A fitted model's guesses for real and hypothetical materials:

We ran ML-r2SCAN with hybrid band edges on the amorphous Al₀.₇Hf₀.₃ON₀.₄₃/GaN heterojunction (remark: a learned potential made the glass; this method failed a lab check) and found that its CBO (barrier for electrons) is 1.72 eV.
We ran ML-r2SCAN with hybrid band edges on the amorphous Si₀.₆Ho₀.₄O₁.₈/4H-SiC heterojunction (remark: a learned potential made the glass; this method failed a lab check; 4f levels left out) and found that its CBO (barrier for electrons) is 1.83 eV.
We ran ML-r2SCAN with hybrid band edges on amorphous Al1O1.29N0.14 on InAs (remark: a learned potential made the glass; this method failed a lab check) and found that its CBO (barrier for electrons) is 3.39 eV.
When amorphous La0.6Zr0.4O1.7 on SiGe3 is calculated with ML-r2SCAN with hybrid band edges (remark: a learned potential made the glass; this method failed a lab check), the CBO (barrier for electrons) is 2.43 eV.
When the amorphous Sc₂S₃/1L-WSe₂ heterojunction is calculated with ML-r2SCAN with hybrid band edges, after melting in r2SCAN (remark: this method failed a lab check), the CBO (barrier for electrons) is 0.71 eV.
When the amorphous Dy₀.₆Si₀.₄O₁.₀₃N₀.₄₄/GaN heterojunction is calculated with ML-r2SCAN with hybrid band edges (remark: a learned potential made the glass; this method failed a lab check; 4f levels left out), the CBO (barrier for electrons) is 1.87 eV.
We ran ML-r2SCAN with hybrid band edges on amorphous Ta2Zn2O7 on 4H-SiC (remark: a learned potential made the glass; this method failed a lab check) and found that its CBO (barrier for electrons) is 0.30 eV.
We ran ML-r2SCAN with hybrid band edges on the amorphous Hf₀.₃Ti₀.₇O₂/InAs heterojunction (remark: a learned potential made the glass; this method failed a lab check) and found that its CBO (barrier for electrons) is 2.19 eV.
When the amorphous Si₀.₇Mg₀.₃O₁.₀₃N₀.₄₄/GaN heterojunction is calculated with ML-r2SCAN with hybrid band edges (remark: a learned potential made the glass; this method failed a lab check), the CBO (barrier for electrons) is 2.88 eV.
We ran ML-r2SCAN with hybrid band edges on the amorphous Sc₀.₇Sr₀.₃O₁.₃₅/4H-SiC heterojunction (remark: a learned potential made the glass; this method failed a lab check) and found that its CBO (barrier for electrons) is 0.39 eV.
When the amorphous Ti₀.₇Sr₀.₃O₁.₇/InP heterojunction is calculated with ML-r2SCAN with hybrid band edges (remark: a learned potential made the glass; this method failed a lab check), the CBO (barrier for electrons) is 1.83 eV.
When the amorphous Y₀.₉Ca₀.₁O₁.₄₅/GaN heterojunction is calculated with ML-r2SCAN with hybrid band edges (remark: a learned potential made the glass; this method failed a lab check), the CBO (barrier for electrons) is 1.36 eV.
When the amorphous Al₀.₅Y₀.₅O₁.₂₉N₀.₁₄/Si heterojunction is calculated with ML-r2SCAN with hybrid band edges (remark: a learned potential made the glass; this method failed a lab check), the CBO (barrier for electrons) is 1.63 eV.
When the amorphous Sr₀.₇Nb₀.₃O₁.₄₅/4H-SiC heterojunction is calculated with ML-r2SCAN with hybrid band edges (remark: a learned potential made the glass; this method failed a lab check), the CBO (barrier for electrons) is -0.35 eV.
We ran ML-r2SCAN with hybrid band edges on the amorphous B₀.₇La₀.₃O₁.₀₉N₀.₂₇/4H-SiC heterojunction (remark: a learned potential made the glass; this method failed a lab check) and found that its CBO (barrier for electrons) is 1.81 eV.
We ran ML-r2SCAN with hybrid band edges on amorphous La0.5Sc0.5O0.91N0.39 on Si (remark: a learned potential made the glass; this method failed a lab check) and found that its CBO (barrier for electrons) is 1.10 eV.